Estimates for ideal, clean interfaces

P4/nmm TaMoN(001) on Fm-3m KH(100) was studied in ML-predicted r2SCAN+rVV10 (remark: this method failed a lab check: work of separation), where its separation work equals 0.8 J/m^2. Within ML-predicted r2SCAN+rVV10, the rhombohedral BaSnF6 (01-12)/α-NaFeO2-type KBiS2 (11-20) interface is found to have a separation work of 0.4 J/m^2. the Sc-terminated ScB2 (0001)–Zn (0001) interface was studied in ML-predicted r2SCAN+rVV10 (remark: this method has passed no lab check, and failed one on pairs that react), where its ideal work of separation (W_sep) equals 2.4 J/m^2. Within ML-predicted r2SCAN+rVV10, the monoclinic TaSb2 (20-1)/trigonal SrMg2Sb2 (10-11) interface (remark: this method failed a lab check: work of separation) is found to have a separation work of 0.7 J/m^2. the orthorhombic GdScO3 (100)/orthorhombic PtO2 (010) interface was studied in ML-predicted r2SCAN+rVV10, where its separation work equals 2.7 J/m^2. Within ML-predicted r2SCAN+rVV10, the Mo-terminated Mo3Si (001)–Ca (111) interface (remark: this method has passed no lab check, and failed one on pairs that react) is found to have an ideal work of separation (W_sep) of 2.2 J/m^2. the fcc Cu (100)/Mn5Si3-type Ti5Si3 (10-11) interface was studied in ML-predicted r2SCAN+rVV10, where its separation work equals 3.3 J/m^2. the tetragonal SnO2 (100)/tetragonal BaSrTi2O6 (100) [perovskite (110)] interface was studied in ML-predicted r2SCAN+rVV10, where its separation work equals 2 J/m^2.